Surrogate-model predictions for materials that may not exist (not simulated directly)

RbCaBr3 (P63/mmc)
functional: ML-r²SCAN+U+rVV10 and HSE06
static k value: 8.3

interface between TaS₂ and Si(110), with Se segregation
functional: ML-r²SCAN with HSE06 band edges
remark: this method failed a lab check
Schottky barrier Φn: 0.08 eV

(116) tetragonal Y₂SnSe surface (I4₁/amd, tetragonal)
functional: ML-r²SCAN+rVV10
surface formation energy: 0.85 J/m²

Sc2SiS (R-3m), neutral S vacancy, S-rich
functional: ML-r2SCAN
formation enthalpy: 4.85 eV

cubic Rb₂ZnNiF₆ (Fm3̄m, cubic), T/K = 300
functional: ML-r²SCAN+U
isotopically pure lattice thermal conductivity: 3.5 W/(m·K)

Sr3Al2P4 (C2/c), P vacancy
functional: ML-DD-RSH-CAM
remark: further charges may be stable
(1-/0) defect level above the top of the valence band: 1.85 eV

monoclinic Cd₅Al₂O₈ (C2, monoclinic)
functional: ML-r2SCAN
electronic dielectric permittivity εel (r2SCAN meta-GGA): 4.10

non-crystalline Si₀.₅₆Sr₀.₃₄Bi₀.₁O₁.₆₁
functional: ML-r²SCAN with HSE06's shift
remark: a learned potential made the glass; this method failed a lab check
predicted optical band gap (Tauc): 4.88 eV

bilayer GeSiS3
functional: ML-r²SCAN+rVV10
remark: this method failed a lab check
separation work: 0.269 J/m²

monoclinic Tl₃CaCdTa₃O₁₄ (C2/c, monoclinic)
functional: ML-PBEsol
ΔEf: -2.04 eV atom⁻¹

hafnium in silver at 850 K
functional: ML-r2SCAN
free energy of grain boundary segregation: -0.08 eV

monoclinic gallium tantalate (GaTaO₄) (P2/c, monoclinic)
functional: ML-HSE06
predicted VBM–CBM gap: 5.20 eV

(221) orthorhombic CsCaWReO₈ surface (Cmme, orthorhombic)
functional: ML-r2SCAN
surface formation energy: 0.22 J/m²

tetragonal cadmium silicon arsenide (CdSiAs₂) (I4̄2d, tetragonal), B atom occupying a Si lattice site, growth conditions most conducive to defect formation
functional: ML-r²SCAN+rVV10 with HSE06 band edges
remark: further charges may be stable
E_form (EF at midgap): 1.05 eV

interface between LuSi and AlP(001)
functional: ML-r2SCAN
interfacial energy σ: 0.14 J/m²

amorphous B77H10Hf10C3 at 2.298 g/cm³
functional: ML-r2SCAN
remark: a learned potential made the glass
εs: 17.2

non-crystalline Ta₀.₄₁Ge₀.₂₅Ba₀.₁₈Si₀.₁₆O₂.₀₂
functional: ML-r2SCAN
remark: a learned potential made the glass
εs: 11.7

amorphous SiO₂/HfO₂ interface modified by an oxide layer of 50 at.% Sm and 50 at.% La on a cation basis
functional: ML-r2SCAN
remark: a learned potential made the glass; this method failed a lab check; the HfO2 is largely crystalline
ΔVth: -0.581 V

monoclinic SbAs₂Ru₃O₁₂ (C2/c, monoclinic)
functional: ML-r2SCAN
predicted VBM–CBM gap: 0.00 eV

(112) monoclinic Y₅Ag₂ surface (C2/c, monoclinic)
functional: ML-r2SCAN
surface formation energy: 1.11 J/m²

β-In₀.₅Ga₁.₅O₃–β-Al₀.₇₅In₀.₂₅GaO₃ heterointerface, strained to β-Al₁.₂₅In₀.₂₅Ga₀.₅O₃ (010)
functional: an ML model of a dielectric-dependent hybrid with spin–orbit coupling
remark: this method failed a lab check
valence band offset (β-In₀.₅Ga₁.₅O₃ relative to β-Al₀.₇₅In₀.₂₅GaO₃): 0.05 eV

monoclinic BaBi₂B₄O₁₀ (P2₁/c, monoclinic), Sn atom occupying a Bi lattice site, growth conditions most conducive to defect formation
functional: ML-r²SCAN with HSE06 band edges
remark: further charges may be stable
E_form (EF at midgap): 1.41 eV

(012) monoclinic NaCuS₂ surface (P2₁/c, monoclinic)
functional: ML-r2SCAN
ionization potential: 4.51 eV

Ba₂Bi₂O₅(100)/AuI(001) interface
functional: ML-r²SCAN+rVV10 with HSE06 band edges
valence band offset (Ba₂Bi₂O₅ relative to AuI): -0.60 eV

rhombohedral AcGaO₃ (R3̄c, rhombohedral)
functional: ML-r2SCAN
ΔEf: -2.97 eV atom⁻¹

TeO₃(0001)/SrY₂O₄(001) interface
functional: ML-r²SCAN+rVV10 with HSE06 band edges
valence band offset (TeO₃ relative to SrY₂O₄): -1.40 eV

non-crystalline Te₀.₆₆Ag₀.₂₇Pb₀.₀₇
functional: ML-r²SCAN+rVV10
remark: a learned potential made the glass
E: 30.8 GPa

CdBeTe2 (P-4m2)
functional: ML-HSE06+D3
predicted VBM–CBM gap: 2.31 eV

amorphous Si24Sb17As11Te48
functional: an ML model of a learned potential
mass density ρm: 4.84 g/cm^3

interface between YAs and ZnO(0001̄)
functional: ML-r²SCAN with HSE06 band edges
remark: this method failed a lab check
Schottky barrier Φn: 0.32 eV

cubic Ba₆YIn₅Pd₄ (Pn3̄, cubic)
functional: ML-r2SCAN
ΔEf: -0.61 eV atom⁻¹

RaAg(CO3)2 (Cccm)
functional: ML-r2SCAN
hole effective mass mh*: 1.22 m₀